ML estimates for materials that may not exist (not first-principles results):

[ML-r²SCAN+U and PBEsol+U] LaMnThOsO7 (Imm2): ε(0) = 29.8
[ML-DFT-r2SCAN] Ba₅In₄Te₄S₇ (Imm2, No. 44): ε(0) = 12.5